# Learned estimates of DFT results for possibly hypothetical materials

When a-Ta-Si-Al-O-N (cation ratio Ta:Si:Al = 51:40:9, N/(N+O) = 0.35) is calculated with an ML model of a learned potential, the ρ is 5.49 g cm⁻³. When orthorhombic Nb3W (space group Immm) is calculated with ML-r2SCAN+rVV10, the estimated Eg is 0.00 eV.